Surrogate-model predictions

| crystal | theory | remark | W_sep [J/m²] |
|---|---|---|---|
| R3m NiS(10-11)/P-3m1 ZrS2(0001) | estimated r2SCAN+rVV10 | this method failed a lab check: work of separation | 0.28 |
| RuAl(110) on B-ended MgB2(0001) (aluminium diboride structure) | estimated r2SCAN+rVV10 | this method has passed no lab check, and failed one on pairs that react | 5.13 |
| Pnma Pd3B(001) on Pm-3m ThTe(110) | estimated r2SCAN+rVV10 | - | 2.79 |
| P4_2/nmc HfO2(100)/R-3 ZnTiO3(10-14) | estimated r2SCAN+rVV10 | - | 2.06 |
| P6_3/mmc Tl(10-10)/I-42d SiO2(110) | estimated r2SCAN+rVV10 | this method failed a lab check: work of separation | 1.08 |
| Fm-3m SnF3(110) on I4/mmm La2O2Te(103) | estimated r2SCAN+rVV10 | - | 0.67 |
| Fm-3m Na2Se(111)/F-43m ZnSe(110) | estimated r2SCAN+rVV10 | - | 0.26 |
| I4/mcm Hf2Si(001)/Fm-3m PbS(100) | estimated r2SCAN+rVV10 | this method failed a lab check: work of separation | 2.93 |
| Pm-3m Ni3Si(110)/P6/mmm SrPd5(11-21) | estimated r2SCAN+rVV10 | - | 3.37 |
| Pm-3m LaPd3(100) on Fm-3m Ir(110) | estimated r2SCAN+rVV10 | - | 4.11 |
| P21 Te2O5(001) on Pm-3m CsAu(110) | estimated r2SCAN+rVV10 | - | 0.52 |
| I4/mcm Cr5B3(001) on I4/mmm ZrH2(101) | estimated r2SCAN+rVV10 | - | 3.75 |
| R-3m PdCoO2(0001) on R-3m Sr3V2O8(0001) | estimated r2SCAN+rVV10 | this method failed a lab check: work of separation | 1.36 |
| Pmmn Ag3Sn(001)/P4/nmm BaHI(001) | estimated r2SCAN+rVV10 | this method failed a lab check: work of separation | 0.32 |
| P4_12_12 Ti5Si4(101)/I4/mmm Ba2ZrS4(001) | estimated r2SCAN+rVV10 | this method failed a lab check: work of separation | 1.22 |
| Fm-3m Co2MnGa(110) on R-3m KYS2(10-14) | estimated r2SCAN+rVV10 | this method failed a lab check: work of separation | 1.11 |
| I4/mmm MoSi2(101)/I4/m Hf5Te4(110) | estimated r2SCAN+rVV10 | - | 1.61 |
| interface between Ir(111) and β-silicon nitride-structured Si3N4(0001) | estimated r2SCAN+rVV10 | this method failed its lab check | 2.88 |
| Fm-3m Ca(100) on Fm-3m TbTe(100) | estimated r2SCAN+rVV10 | - | 0.93 |
| Pm-3m PrCd(110)/P-3m1 Co2AlSi2(01-11) | estimated r2SCAN+rVV10 | - | 2.56 |
| Pt(001) on B-ended NbB2(0001) (aluminium diboride structure) | estimated r2SCAN+rVV10 | this method has passed no lab check, and failed one on pairs that react | 4.66 |
| P6_3/m Nb3S4(11-20)/Pm-3m MgAg(100) | estimated r2SCAN+rVV10 | - | 1.24 |
| I-42d CuBS2(101) on Pbca HfO2(010) | estimated r2SCAN+rVV10 | - | 1.44 |
| Pm-3m PdCu3(111)/Fm-3m KCl(100) | estimated r2SCAN+rVV10 | this method failed a lab check: work of separation | 0.45 |
| P6_3/mmc La(0001)/P4bm Ba2TiSi2O8(100) | estimated r2SCAN+rVV10 | this method failed a lab check: work of separation | 1.33 |
| Fd-3m LaRh2(111) on Pm-3m MgAg(111) | estimated r2SCAN+rVV10 | - | 2.43 |
| Fm-3m Au(111) on Fd-3m YRh2(100) | estimated r2SCAN+rVV10 | - | 3.21 |
| P-3m1 Sc2C(0001)/P6_3/mmc WSe2(0001) | estimated r2SCAN+rVV10 | this method failed a lab check: work of separation | 2.03 |
| Fddd TiSi2(010) on Im-3m W(110) | estimated r2SCAN+rVV10 | - | 4.2 |
| Pm-3m VRh3(111)/P6_3/mmc K3Bi(0001) | estimated r2SCAN+rVV10 | this method failed a lab check: work of separation | 1.29 |
| Pm-3m MgPd(110)/Fm-3m Li3Sb(110) | estimated r2SCAN+rVV10 | this method failed a lab check: work of separation | 1.57 |
| TiN(001) on CaSnO3(001) (orthorhombic perovskite structure) | estimated r2SCAN+rVV10 | this method failed a lab check: a work of adhesion's change between two substrates | 2.03 |